{"formula": "ordered Mg0.4Cd0.6Te0.2S0.8", "sg": "I-4m2", "case": "N-on-S substitution", "xc": "an ML model of the study of a defect (r2SCAN+rVV10, against HSE06's band edges, with one trapped carrier's self-interaction removed)", "remark": "further charges may be stable", "mid-gap defect formation energy in the most favourable chemical-potential limit [eV]": 2.1}